# Neural-network predictions for possibly hypothetical materials (not simulated directly)

When La2Cu3In5 (space group Ibam) is calculated with ML-DFT (r2SCAN), the lowest plasmon energy is 12 eV.
We ran ML-DFT (r2SCAN) on Pt$_2$GaZn$_2$Ti$_4$Y (space group Cmm2, #35) and found that its lowest plasmon energy is 15 eV.
When AuMgBa$_2$ (space group Amm2, #38) is calculated with ML-DFT (r2SCAN), the lowest plasmon energy is 7 eV.
We ran ML-DFT (r2SCAN) on Pd$_4$Mg$_4$Ca$_5$Sr$_6$Ba$_3$ (space group Immm, #71) and found that its lowest plasmon energy is 7 eV.
When Y3Ni3Ga2 (space group Cmcm) is calculated with ML-DFT (r2SCAN), the lowest plasmon energy is 14 eV.
When BiPbY$_2$ (space group Cmcm, #63) is calculated with ML-r2SCAN+rVV10, the lowest plasmon energy is 14 eV.
We ran ML-DFT (r2SCAN) on RuMnNbSi (space group F$\bar{4}$3m, #216) and found that its lowest plasmon energy is 20 eV.
When Zn$_2$Rh$_5$Y$_3$ (space group P4/mbm, #127) is calculated with ML-DFT (r2SCAN), the lowest plasmon energy is 11 eV.